Machine-learning estimates, not calculations

compound	theory	remark	work of separation [J/m²]
cubic CaF₂ (111) on a rhombohedral Al₆Ge₅ (112̄0) substrate	estimated r²SCAN+rVV10	-	0.64
hexagonal NbB₂ (112̄0) on a hexagonal GaN (101̄0) substrate	estimated r²SCAN+rVV10	this method failed a lab check: work of separation	2.72
cubic Pd₃Sn (111) on a hexagonal Pm (0001) substrate	estimated r²SCAN+rVV10	-	3.15
Fm-3m Rh(110) on Cmcm La3TaO7(100)	estimated r²SCAN+rVV10	this method failed a lab check: work of separation	1.35
orthorhombic YSi (111) on a hexagonal Hf (0001) substrate	estimated r²SCAN+rVV10	-	3
cubic ThTe (110) on a cubic Nb₃Au (100) substrate	estimated r²SCAN+rVV10	-	2.57
cubic ScB₁₂ (110) on a cubic Ca₂Ta₂O₇ (110) substrate	estimated r²SCAN+rVV10	this method failed a lab check: work of separation	1.7
orthorhombic YSi (111) on a rhombohedral PdCoO₂ (0001) substrate	estimated r²SCAN+rVV10	-	4.34